Rough figures, taken from calculations and perturbed at random.

Method: approximate r2SCAN meta-GGA; property: E(impurity at interface) − E(impurity in bulk Ge); structure: Mg_Ge or Mg_Si at the Ge/Si0.25Ge0.75(001) heterointerface (areal density 0.79 × 10¹⁴ cm⁻²) (remark: the alloy is an ordered stand-in); value: about 0.0 eV.
Result for boron occupying the gallium site at the boundary between the InAs layer and the underlying GaSb(001) (areal density 0.66 × 10¹⁴ cm⁻²), approximate r2SCAN meta-GGA level, E(solute at interface) − E(solute in bulk GaSb): about -0.15 eV.
Result for In_Ge or In_Si at the Ge/Si(111) interface (areal density 1.95 × 10¹⁴ cm⁻²), approximate r2SCAN meta-GGA level, E(impurity at interface) − E(impurity in bulk Si): -0.4 eV.
Our approximate r2SCAN meta-GGA estimate of the E(solute at interface) − E(solute in bulk Al0.25Ga0.75As) for zinc sitting on aluminum or gallium sites where the Al0.25Ga0.75As layer meets the underlying GaAs(001) (areal density 0.78 × 10¹⁴ cm⁻²) is -0.07 eV.
Next is GaAs on Ge(001) with Te incorporated on Ge sites at the interface (areal density 1.55 × 10¹⁴ cm⁻²), where approximate HSE06 hybrid DFT puts the E(impurity at interface) − E(impurity in bulk Ge) at -0.26 eV.
Approximate r2SCAN meta-GGA | B substituting for Ge or Si at the Si0.5Ge0.5/Si(110) heterointerface (areal density 1.19 × 10¹⁴ cm⁻²) (remark: the alloy is an ordered stand-in) | E(impurity at interface) − E(impurity in bulk Si) | about -0.2 eV
Approximate r2SCAN meta-GGA E(solute at interface) − E(solute in bulk In0.25Ga0.75N) for beryllium sitting on gallium or indium sites where the In0.25Ga0.75N layer meets the underlying GaN(0001) (areal density 2.85 × 10¹⁴ cm⁻²): 0.13 eV.
Result for an interstitial oxygen impurity at the film-substrate interface of Si0.5Ge0.5 on Si(110) (areal density 1.19 × 10¹⁴ cm⁻²) (remark: the alloy is an ordered stand-in), approximate HSE06 hybrid DFT level, E(impurity at interface) − E(impurity in bulk Si): -0.18 eV.
Estimated E(solute at interface) − E(solute in bulk GaN) for interstitial H at the Al0.25Ga0.75N/GaN(0001) interface (areal density 2.85 × 10¹⁴ cm⁻²) (approximate r2SCAN meta-GGA): about 0.05 eV.
For germanium occupying the gallium site at the boundary between the InAs layer and the underlying GaSb(001) (areal density 1.33 × 10¹⁴ cm⁻²), the E(solute at interface) − E(solute in bulk GaSb) at the approximate HSE06 hybrid DFT level of theory is 0.01 eV.
Next is Sn in place of Ge or Si at the interface of Ge on Si(111) (0.65×10¹⁴ per cm²), where approximate r2SCAN meta-GGA puts the E(impurity at interface) − E(impurity in bulk Ge) at -0.13 eV.
Approximate r2SCAN meta-GGA | manganese sitting on aluminum or indium sites where the In0.5Al0.5As layer meets the underlying InP(001) (areal density 1.43 × 10¹⁴ cm⁻²) | E(solute at interface) − E(solute in bulk In0.5Al0.5As) | 0.01 eV
Using approximate r2SCAN meta-GGA, we find that the E(solute at interface) − E(solute in bulk AlAs) for interstitial H at the AlAs/GaAs(001) interface (areal density 1.56 × 10¹⁴ cm⁻²) (remark: a nearly equal site gives another shift) is 0.0 eV.
According to approximate r2SCAN meta-GGA, the E(solute at interface) − E(solute in bulk GaAs) for an interstitial lithium impurity at the film-substrate interface of GaAs on Ge(110) (areal density 1.46 × 10¹⁴ cm⁻²) equals -0.06 eV.
